# Approximate values from a learned model for real and hypothetical materials (not first-principles results)

According to ML-r2SCAN, TiPtRuCu [Pmmm] has an energy of formation of -0.54 eV/atom. According to ML-r2SCAN+rVV10, Mg3Cu2Ge2P4 [P-3m1] has a predicted band gap of 0.00 eV. According to ML-r2SCAN, a-Si–Al–Y–O–N (24.3 at.% Si, 12.1 at.% Al, 2.7 at.% Y, 40.8 at.% O and 20.1 at.% N) (remark: a learned potential made the glass) has a predicted gap with tail states of 3.56 eV. At the ML-r2SCAN with HSE06 band edges level, the interface between Mg5Ga2 and GaP(001) (remark: this method failed a lab check) shows an electron barrier of 1.08 eV.